- amorphous Ti58Ta36Mo6 oxide: ML-r²SCAN+rVV10 (remark: a learned potential made the glass) formation energy -3.13 eV/atom
- beryllium chloride [Ibam, orthorhombic], Ga_Be defect: ML-HSE (remark: further charges may be stable) transition level above valence band (+1/0) 3.80 eV
- amorphous Sr0.9Zr0.1O1.1 on Si: ML-r²SCAN with hybrid band edges (remark: a learned potential made the glass; this method failed a lab check) electron barrier 0.93 eV
- LiAsTeO6 [P-31c, trigonal], O vacancy migration, ion charge: -2, path: the easiest: ML-r²SCAN on a learned potential's paths migration barrier 1.11 eV
- Ni9Ge [P4/mmm]: ML-r²SCAN formation energy -0.05 eV per atom
- Sn(100) bonded to SrO(110): ML-r²SCAN+rVV10 with HSE06 band edges electron barrier 1.27 eV
- diamond(110)/TiAl interface: ML-r²SCAN interface energy 2.66 J/m²
- LaMnNi intermetallic [P-62m, hexagonal], Mn–La antisite pair, charge: 0: ML-r²SCAN energy to exchange two nearby atoms 1.70 eV